Machine-learning estimates for known or invented materials (not calculations):

Task: estimate the ML-r2SCAN result for a neutral missing Al atom (VAl) in Re5Al2N3 (space group R-3m, No. 166) (Al-rich limit).
Answer: defect formation enthalpy ΔH_f 2.68 eV

Task: estimate the ML-r²SCAN+rVV10 with HSE06 band edges result for BaSe (100) with a ZrIr3 (100) overlayer (remark: this method failed a lab check).
Answer: Schottky barrier to the conduction band 0.49 eV

Task: estimate the ML-r2SCAN result for the (11-2) surface of Ti2TaGaC2W (space group P2/m, No. 10).
Answer: vacuum work function 4.24 eV

Task: estimate the ML-r2SCAN result for Mn2TiSb (space group Fm-3m, No. 225).
Answer: Drude plasma frequency 3.59 eV

Task: estimate the ML-r2SCAN result for amorphous Fe48Ni31B21 (remark: a learned potential made the glass).
Answer: gravimetric density 7.72 g/cm3

Task: estimate the ML-HSE06 result for Al4PN3O16 (space group Cmcm, No. 63).
Answer: low-frequency dielectric constant 6.27

Q: What does ML-r²SCAN+U give for LaMn3As4O12 (space group Im-3, No. 204)?
A: The bulk elastic modulus is 128 GPa.

Q: What does ML-r²SCAN+rVV10 give for ScAlGeTe (space group P-6m2, No. 187)?
A: The ΔH_f is -0.68 eV/atom.

Q: What does ML-r2SCAN give for amorphous SiO2/HfO2 with a mixed-oxide dipole layer (50% B, 50% Sn) (remark: a learned potential made the glass; this method failed a lab check; the HfO2 is largely crystalline)?
A: The threshold voltage shift ΔV_th is -0.084 V.

Task: estimate the ML-r²SCAN+rVV10 result for amorphous Si48Nb26Fe26 oxynitride with 22% N (remark: a learned potential made the glass).
Answer: elastic modulus 93 GPa

Task: estimate the ML-r2SCAN result for a neutral missing Cu atom (VCu) in GaCu9Sn2Au3 (space group C222, No. 21) (Cu-rich limit).
Answer: defect formation enthalpy ΔH_f 0.17 eV

Task: estimate the ML-r²SCAN+rVV10 result for the CaO (100)/V3Si (111) interface (remark: this method failed a lab check).
Answer: work per unit area to separate the interface into two free surfaces 1.75 J m⁻²

Task: estimate the ML-r2SCAN result for Co2PdN (space group Pmmn).
Answer: Drude plasma frequency 2.85 eV

Q: What does an ML model of a learned potential give for melt-quenched amorphous Ge28As14S32Te26?
A: The specific mass is 4.11 g/cm3.

Q: What does ML-r²SCAN+rVV10 with HSE06 band edges give for CuAlS2 (110) on an YOI (001) (P4/nmm) substrate?
A: The valence band discontinuity ΔE_v (positive if higher in CuAlS2) is 0.52 eV.

Q: What does ML-r²SCAN with HSE06 band edges give for interstitial O (O_i) in MgSb2O6 (space group P4_2/mnm, No. 136) (remark: further charges may be stable)?
A: The (1-/0) level relative to the valence band maximum is 2.99 eV.

Task: estimate the ML-r²SCAN+rVV10 result for the (021) surface of Li2PbSe3 (space group Cc, No. 9).
Answer: surface energy 0.41 J m⁻²

Q: What does ML-r²SCAN+rVV10 with HSE06 band edges give for LaYO3 (110) on a RuAs2 (010) substrate?
A: The valence band discontinuity ΔE_v (positive if higher in LaYO3) is -2.12 eV.

Q: What does ML-r2SCAN give for Ni9Zn2Ga (space group P4/mmm, No. 123)?
A: The rigidity modulus is 84 GPa.

Q: What does ML-r2SCAN give for PbSiC2 (space group I-42d, No. 122) (at 300 kelvin)?
A: The lattice thermal conductivity κ_pure of isotopically pure material is 43 W/m-K.

Q: What does ML-r2SCAN give for CaCdSi (space group C2/m, No. 12)?
A: The room-temperature resistivity is 54 μΩ-cm.

Task: estimate the ML-r²SCAN+rVV10 with HSE06 band edges result for GaSb (110) with a MnPt (001) overlayer (remark: this method failed a lab check).
Answer: Schottky barrier to the conduction band 0.41 eV

Task: estimate the ML-r²SCAN+rVV10 result for KNbI3Br2Cl (space group P1, No. 1).
Answer: rigidity modulus 5.1 GPa

Task: estimate the ML-r²SCAN+rVV10 result for LaOCl (001) with a Cu (001) overlayer (remark: this method failed a lab check).
Answer: reversible work per unit area to separate the interface into two free surfaces 0.49 J m⁻²